Formula & Space group & System & Functional & Remark & Result \\
\hline
trigonal SiTe₂(0001) grown on rhombohedral Bi(01-12), lattice match 2 & - & - & ML-r2SCAN+rVV10 & this method failed a lab check & work of separation 0.40 J m⁻² \\
YHoAs₆Se₁₂ & C2/c & - & ML-r2SCAN+rVV10 & - & E_f -0.60 eV atom⁻¹ \\
Fr₂NaCeI₆ & Fm-3m & - & ML-r2SCAN+U+rVV10 & - & mh* 11.1 m_0 \\
hexagonal LaZn₅(0001) on top of chalcopyrite MgGeAs₂(001) & - & - & ML-r2SCAN+rVV10 with HSE06 band edges & this method failed a lab check & barrier height ΦBn 0.81 eV \\
Fm-3m MgO(100) on Cmcm InPO4(011) & - & - & ML-r2SCAN+rVV10 & this method failed a lab check & work of separation 0.81 J m⁻² \\
Zn₁₁SnTe₈Se₄ & P1 & point defect Feᵢ & an ML model of the study of a defect (r2SCAN, against HSE06's band edges) & further charges may be stable & formation energy of the defect with the Fermi level at mid-gap, under growth conditions that favour it 1.96 eV \\
(11-1)-oriented La₁₀Se₃S₁₀O₂ surface & C2/c & - & ML-r2SCAN+rVV10 & - & surface energy 0.78 J m⁻² \\
interface between Na(110) and Al-terminated LiAlO₂(101) (γ-LiAlO2 structure) & - & - & ML-r2SCAN+rVV10 with HSE06 band edges & - & barrier height ΦBn 1.94 eV \\
NaBa₅BiZn₃Ge₅O₂₁ & P2₁ & - & ML-r2SCAN & - & E_f -2.17 eV atom⁻¹ \\
Ac₂SiBr₂ & P-3m1 & - & ML-r2SCAN+rVV10 & - & electron effective mass m* 0.38 m_0 \\
Sc₂ZnIn₂O₁₀ & Pm & - & ML-r2SCAN & - & estimated E_gap 2.15 eV \\
KPdIO₆ & P-31c & - & ML-HSE06 & - & estimated E_gap 3.54 eV \\
Na₆HfRu₂PbO₁₂ & R-3c & - & ML-PBE0 & - & E_f -1.68 eV atom⁻¹ \\
P4/nmm LiOH(001) on I-43d Bi4Ge3O12(100) & - & - & ML-r2SCAN+rVV10 with HSE06 band edges & - & valence band offset of LiOH with respect to Bi₄Ge₃O₁₂ 0.37 eV \\
alpha-polonium & - & - & ML-HSE06 & - & estimated E_gap 0.00 eV \\
interface between Ru(0001) and TiO₂(001) (anatase structure) & - & - & ML-r2SCAN+rVV10 & this method failed a lab check & work of separation 1.66 J m⁻² \\
trigonal PtS₂(0001) grown on tetragonal Sr₄P₂O(001) & - & - & ML-r2SCAN+rVV10 & this method failed a lab check & work of separation 0.64 J m⁻² \\
beryllium chromite & Pnma & - & ML-HSE06, on the structure from r2SCAN & - & HSE06 electronic dielectric constant 4.43 \\
amorphous Co₀.₆₅Si₀.₁₁P₀.₂₄ & - & - & ML-r2SCAN & a learned potential made the glass; the modulus is about 15% above a fully relaxed glass's & elastic modulus 181 GPa \\
cubic TaC(100) on top of orthorhombic BaTiO₃(010) & - & - & ML-r2SCAN+rVV10 with HSE06 band edges & this method failed a lab check & barrier height ΦBn 0.17 eV \\
Sr2PdPt & P21/m & (001) surface & ML-RPBE & - & N₂ adsorption energy (RPBE) 0.94 eV \\
Tl₃PaO₄ & Pmn2₁ & - & ML-HSE06 & - & estimated E_gap 2.61 eV \\
Ag₃Pd & Pm-3m & - & ML-r2SCAN & - & plasma energy ħω_p 7.29 eV \\
amorphous W₀.₉₅Ge₀.₀₅O₂.₉₅ & - & - & ML-r2SCAN & a learned potential made the glass & static dielectric constant 11.8 \\
ZrO₂ with a Sn₃Be overlayer & - & - & ML-r2SCAN & a learned potential made the glass; this method failed a lab check & effective work function (EWF) 3.93 eV \\
In₀.₁₂₅Al₀.₁₈₇₅Ga₀.₆₈₇₅As/GaAs heterojunction, pseudomorphic on GaAs(001) & - & - & ML-HSE06 with spin–orbit coupling & this method failed a lab check & conduction band offset of GaAs with respect to In₀.₁₂₅Al₀.₁₈₇₅Ga₀.₆₈₇₅As -0.03 eV \\
AlPd₂O₆ & P321 & - & ML-HSE06 & - & estimated E_gap 0.00 eV \\
BiCuN₃ & P2₁/c & absolute temperature 300 K & ML-r2SCAN & - & lattice thermal conductivity without isotope scattering 1.66 W m⁻¹ K⁻¹ \\
amorphous SiMgTaOxNy (Si:Mg:Ta = 58:35:7, O:N = 69:31) & - & - & an ML model of a learned potential & - & volumetric mass density 3.25 g/cc \\
Cr/Si(100) & - & - & ML-r2SCAN with HSE06 band edges & this method failed a lab check & barrier height ΦBn 0.54 eV \\
Mg₂Cu/α-Ga₂O₃(0001) & - & - & ML-r2SCAN with HSE06 band edges & this method failed a lab check & barrier height ΦBn -0.06 eV \\
Sc₇MoC₈ & Fm-3m & - & ML-r2SCAN & - & bulk elastic modulus 187 GPa \\